Rough figures, taken from calculations and perturbed at random.

When F on O's site next to Ge on La's site in hexagonal La2O3 (P-3m1) (remark: the host may rearrange around F_O–Ge_La(-2)) is treated with approximate r2SCAN meta-GGA, the metastable ε(-/2-) − E$_v$ is 2.98 eV.
The short answer is that the approximate HSE06 hybrid DFT change in the band discontinuities ΔE$_v$ and ΔE$_c$ (In$_{0.5}$Al$_{0.5}$P minus In$_{0.5}$Ga$_{0.5}$P) for substitutional B on the Al, Ga or In site at the In$_{0.5}$Al$_{0.5}$P/In$_{0.5}$Ga$_{0.5}$P(001) heterointerface (1.55×10¹⁴ cm⁻²) is 0.00 eV.
In the case of ZrS2 on PtSe2 (remark: this method failed a lab check: barrier for holes), the valence-band offset (bottom layer minus the top layer) from approximate r2SCAN+rVV10 with HSE06 band edges is about 0.97 eV.
The predicted metastable ε(5+/4+) − E$_v$ for a nearest-neighbor W$_\text{In}$–N$_\text{O}$ pair in IGZO (P2/m, ordered arrangement of the alloy atoms) (remark: N_O–W_In(+5) is lower with its parts further apart; the host may rearrange around N_O–W_In(+5); N_O–W_In(+5) may not be converged), using approximate r2SCAN meta-GGA, is 0.2 eV.
If you need the solute-vacancy binding energy (positive when binding is favorable) for V$_\text{Nb}$-mediated Mg$_\text{Nb}$ diffusion in niobium, approximate r2SCAN meta-GGA gives about 0.3 eV.
For reference, the approximate HSE06 hybrid DFT segregation energy from bulk GaN for the Al$_{0.25}$Ga$_{0.75}$N/GaN(0001) heterojunction with an interfacial Cl interstitial (2.85×10¹⁴ cm⁻²) (remark: a nearly equal site gives another shift) is about -0.09 eV.
Density functional theory with approximate HSE06 hybrid DFT puts the segregation energy from bulk InP for Sb substituting for As or P at the In$_{0.5}$Al$_{0.5}$As/InP(001) interface (1.43×10¹⁴ cm⁻²) at about -0.03 eV.
